# ML estimates for real and hypothetical materials (not first-principles results)

BaAuAl2Sn (I4mm) / ML-r2SCAN / universal anisotropy index A^U 0.30
NiRuSb₂Zr₂ (I4̄2d) / ML-r2SCAN / universal anisotropy index A^U 0.040
C₂STi₄ (Cmcm) / ML-r2SCAN / universal anisotropy index A^U 0.264
Ga₄La₂MnPd₃ (P4̄m2) / ML-r2SCAN / universal anisotropy index A^U 1.14
LaNi₄Pd₂SiZn₄ (I4̄c2) / ML-r2SCAN / universal anisotropy index A^U 1.22
Au₅Sb₂Sr (Immm) / ML-r2SCAN / universal anisotropy index A^U 2.32
BaLaCr2S5 (P4/mmm) / ML-r2SCAN / universal anisotropy index A^U 0.61
Sc5Te4Se (I4/mmm) / ML-r2SCAN+rVV10 / universal anisotropy index A^U 1.35
LaPd₂Sb (P4/mmm) / ML-r2SCAN / universal anisotropy index A^U 0.61
Mo₄Nb₂V₅ (C2/m) / ML-r2SCAN / universal anisotropy index A^U 2.63
Cd₂H₁₂KO₁₃Sn₉ (P1̄) / ML-r2SCAN+rVV10 / universal anisotropy index A^U 2.56
Au₂InNi₂Pt (P2₁/m) / ML-r2SCAN / universal anisotropy index A^U 1.09
Al₂Ca₂Ir₃V₆Zn (R3̄m) / ML-r2SCAN / universal anisotropy index A^U 0.61
Mg₁₄Pb₃Si (I4/mmm) / ML-r2SCAN / universal anisotropy index A^U 0.164
Sc2MoTi8 (P4/mmm) / ML-r2SCAN / universal anisotropy index A^U 0.51
Ca₂Rb₃Te₆U (C2/m) / ML-r2SCAN+rVV10 / universal anisotropy index A^U 0.96